Estimated by a model fitted to DFT

Crystal	Symmetry	Case	Method	Long-range migration barrier [eV]
HfSiO4	I41/amd	interstitial W atoms in the +4 charge state, zircon-type	estimated r2SCAN	1.18